Learned estimates of DFT results for known or invented materials (not calculations).

ML-HSE06 run on Ca4Cr3CoO12 (P4mm) finished: predicted band gap = 1.10 eV
ML-DD-RSH-CAM with spin-orbit coupling run on Na5LiCl6 (sodium lithium chloride) (Immm) finished: predicted band gap = 9.10 eV
ML-HSE06 run on La3Cu4BO8 (P63/mmc) finished: predicted band gap = 3.34 eV
ML-HSE06 run on Na3Li8AgAl12O24 (P-3m1) finished: predicted band gap = 5.03 eV